Calculated results with some random noise added

crystal	space group	case	functional	remark	result
HZO	Pc, no. 7	Ta<sub>Hf</sub>-C<sub>O</sub> associate, an ordered alloy	approximate HSE06 hybrid DFT	the host may rearrange around C_O–Ta_Hf(+7); C_O–Ta_Hf(+7) may not be converged	transition level above valence band (+7/+3) 2.72 eV
m-hafnium oxide	-	Si<sub>Hf</sub>-Nb<sub>Hf</sub> associate	approximate HSE06 hybrid DFT	-	transition level above valence band (-1/-2) 5.06 eV